These calculated values have been blurred a little, so none is exact.

Approximate DFT-r2SCAN | Mo migration by the vacancy mechanism in Al (Fm-3m, fcc, on Al's site, paired with a vacancy of Al) | diffusion activation energy Q | about 3.46 eV
Note on Pt alloyed with Re (T = 500 K): intergranular segregation free energy with approximate DFT-r2SCAN is about -0.1 eV.
With exchange and correlation described by approximate r2SCAN+rVV10, the work of separation for a P63/mmc Ti3Al (10-10)/Pnma Co2Si (001) junction is 4.4 J/m^2.
System: the As(Ga)–S(As) pair in zinc-blende gallium arsenide (F-43m, No. 216) (remark: at or just beyond a band edge in HSE06); functional: approximate DFT-HSE06; transition level ε(+/-) measured from the VBM: 1.4 eV.
Note that the approximate PBE0 Eb for C(O)^{5+} + F(O)^{+} -> (C(O)–F(O))^{6+} (isolated defects minus complex) for C on O's site next to F on O's site in beta-Ga2O3 (C2/m) (remark: C_O–F_O(+6) may not be converged; C_O(+5) may not be converged) is -0.99 eV.
The short answer is that the approximate DFT-HSE06 Eb for neutral defects (isolated defects minus complex) for the Va(Hf)–H(i) pair in hafnium silicate (I41/amd, No. 141) is 6.0 eV.
In the approximate DFT-HSE06 description of the N(O)–N(O) pair in ferroelectric orthorhombic hafnium oxide (remark: N_O–N_O(+4) may not be converged), the transition level ε(4+/3+) measured from the VBM is 1.3 eV.
As for PtS2 on MoO3 (remark: unreliable, as it has next to no gap; this method failed a lab check: barrier for holes), the Ev(MoO3) - Ev(PtS2) with approximate r2SCAN+rVV10 with HSE06 band edges comes out at about -2.37 eV.
Approximate r2SCAN (VASP, relaxed, k points: 4) puts the impurity segregation energy from the bulk for P_Si at the a-Ti0.50(Si,Ge)0.50/Si0.5Ge0.5 contact (sample 6, plane 1, site 3, nearest neighbours: 4 Ti, 2 Si) at -1.5 eV.
When Be interstitial migration in diamond-cubic carbon (q = +2) is treated with approximate DFT-HSE06, the 3D migration barrier is 1.6 eV.
The approximate DFT-HSE06 Eb for neutral defects (isolated defects minus complex) for Zn on In's site next to a vacancy of O in bixbyite In2O3 (Ia-3) is 3.16 eV.
Within the approximate DFT-r2SCAN approximation, the E(d = 3.23 Å) − E(nearest pair) for q = +1 (lowest found) for the F(N)–Mg(Ga) pair in hexagonal gallium nitride takes the value about 0.40 eV.
